Neither calculated nor measured, every value below is a machine-learned model's estimate of what the named method would find. Some random noise has been added.

The surrogate r2SCAN number for the solute segregation energy (energy with the dopant at its preferred interface site less that with it in the semiconductor) of an extra vanadium atom between lattice sites at the plane of contact between amorphous Zr0.9Al0.1O1.95 and Si(001) (remark: an idealized interface; a learned potential made the glass) is -0.30 eV.
Density functional theory with surrogate HSE06 puts the neutral-state binding energy for P substituting for O immediately neighbouring the W-on-Hf substitution in HfO2 (Pca21) at about 1.62 eV.
Applied to the complex formed when an extra Pt atom between lattice sites joins a dopant-vacancy complex of composition Si3V in Ge (remark: all defects neutral), surrogate HSE06 gives the interstitial trapping energy as 5.0 eV.
Surrogate HSE06 | a complex of interstitial Mn and N on the C sublattice at nearest-neighbour separation in SiC (P63mc) | defect-pair binding energy (all species neutral, positive for attraction) | 1.17 eV
Q: What is the surrogate r2SCAN+rVV10 work of separation for an overlayer of Rh(001) on BaWO4(001) (scheelite structure) with 1.1e15 B atoms per square centimetre at the buried interface (remark: this method failed a lab check: a work of adhesion's change between two substrates)? A: 1.2 J/m2.
Method: surrogate r2SCAN+rVV10; property: relaxed work of adhesion; structure: Ta2O5(110) (B-type pentoxide structure) covered first with Al at 10.9 atoms per nm² and then with Ir(111) (remark: this method failed a lab check: a work of adhesion's change between two substrates); value: 2.4 J/m².
As for NiAl(110) deposited over F impurities at 1.2e15 cm⁻² on HfN(001) (rock salt structure) (remark: not checked against measurements), the relaxed adhesion energy (work per area to split the interface, minimized over which surface keeps the impurity) with surrogate r2SCAN comes out at 0.4 J/m².
Within surrogate r2SCAN+rVV10, the relaxed separation energy per unit area for the interface between W(110) and Hf-ended aluminium diboride-type HfB2(0001) containing an amount of N equivalent to 1/2 ML (remark: this method has passed no lab check, and failed one on pairs that react) comes to about 4.31 J/m².
As for Au(111) in contact with rhombohedral trifluoride-type AlF3(01-12) across an interface containing H at 1 monolayer coverage (remark: not checked against measurements), the work of separation (relaxed, with the impurity staying on whichever surface gives the lower energy) with surrogate r2SCAN comes out at 0.11 J/m².
The short answer is that the surrogate HSE06 defect binding energy (pair and separate parts all uncharged, positive means bound) for a complex of an extra Pt atom between lattice sites and an interstitial Sc atom at nearest-neighbour separation in GaSb is about 0.94 eV.
Method: surrogate r2SCAN; property: impurity-modified work of separation; structure: In(101) in contact with Nb-ended 211 MAX-type Nb2AlC(0001) across an interface containing 1.3e15 Cr atoms per square centimetre (remark: not checked against measurements); value: 2.8 J/m2.
The surrogate HSE06 value of the pairing energy (isolated neutral defects minus neutral pair, positive if bound) for the O_i defect and Ca substituting for Si side by side in silicon is 1.71 eV.
